Estimated by a model fitted to DFT

According to ML-r²SCAN+rVV10, I41md NbP(103)/P42/mnm NiF2(110) (remark: this method failed a lab check: work of separation) has a work of interfacial separation of 0.68 J m⁻².
At the ML-r²SCAN+rVV10 level, Pm-3m YAg(110)/R-3m Ba2NF(10-14) (remark: this method failed a lab check: work of separation) shows a work of interfacial separation of 1.17 J m⁻².
According to ML-r²SCAN+rVV10, C2/c BiVO4(010)/R-3m NaHF2(01-12) has a work of interfacial separation of 0.54 J m⁻².
According to ML-r²SCAN+rVV10, P4/mmm FeNi(100)/I-42d CdSnP2(101) (remark: this method failed a lab check: work of separation) has a work of interfacial separation of 2.45 J m⁻².
At the ML-r²SCAN+rVV10 level, P4/mmm NbIr(101)/Fmmm Rb2P3(001) (remark: this method failed a lab check: work of separation) shows a work of interfacial separation of 0.52 J m⁻².
According to ML-r²SCAN+rVV10, R-3m PdCoO2(01-12) on R3m Sb2TeSe2(0001) (remark: this method failed a lab check: work of separation) has a work of interfacial separation of 0.54 J m⁻².
At the ML-r²SCAN+rVV10 level, P63/mmc Zn(0001) on P42/mnm MgH2(101) (remark: this method failed a lab check: work of separation) shows a work of interfacial separation of 0.79 J m⁻².
According to ML-r²SCAN+rVV10, Al(001) on Si-terminated Mo3Si(110) (remark: this method has passed no lab check, and failed one on pairs that react) has a work of separation (WoS) of 2.45 J m⁻².
According to ML-r²SCAN+rVV10, F-43m CdSe(110)/F-43m InAs(110) has a work of interfacial separation of 1.14 J m⁻².
According to ML-r²SCAN+rVV10, Fm-3m TiN(100) on Pnma Ru4Si3(001) has a work of interfacial separation of 2.31 J m⁻².
At the ML-r²SCAN+rVV10 level, P6/mmm AlB2(10-11)/P6/mmm NbB2(0001) shows a work of interfacial separation of 4.67 J m⁻².
At the ML-r²SCAN+rVV10 level, Pm-3m NdZn(110)/Pm-3m SrTiO3(100) (remark: this method failed a lab check: work of separation) shows a work of interfacial separation of 1.96 J m⁻².
According to ML-r²SCAN+rVV10, Pm-3m ThRh3(100)/P63/mcm Y5Ge3(10-10) has a work of interfacial separation of 4.17 J m⁻².
At the ML-r²SCAN+rVV10 level, P63/mcm Y5Si3(10-10)/Cmcm AgCuS(110) (remark: this method failed a lab check: work of separation) shows a work of interfacial separation of 2.95 J m⁻².
According to ML-r²SCAN+rVV10, Pb(111) on SrF2(111) (remark: this method failed a lab check: a work of adhesion's change between two substrates) has a work of separation (WoS) of 0.25 J m⁻².
At the ML-r²SCAN+rVV10 level, Fd-3m MgAl2O4(100) on Fm-3m NaCl(110) shows a work of interfacial separation of 0.88 J m⁻².